Surrogate-model predictions for real and hypothetical materials (not simulated directly).

With ML-r2SCAN+rVV10, we obtain for amorphous Si37Ge12Te51 (remark: a learned potential made the glass) an elastic modulus (E) of 27.0 GPa.
With ML-r2SCAN+rVV10, we obtain for a-Si<sub>0.48</sub>Al<sub>0.36</sub>Y<sub>0.16</sub>O<sub>1.74</sub> (remark: a learned potential made the glass) an elastic modulus (E) of 92 GPa.
Calculations on a-In<sub>0.84</sub>Si<sub>0.08</sub>Ge<sub>0.05</sub>Hf<sub>0.03</sub>O<sub>1.58</sub> with ML-r2SCAN+rVV10 (remark: a learned potential made the glass) yield an elastic modulus (E) of 105 GPa.
With ML-r2SCAN+rVV10, we obtain for amorphous Y94Ta6 oxide (remark: a learned potential made the glass) an elastic modulus (E) of 113 GPa.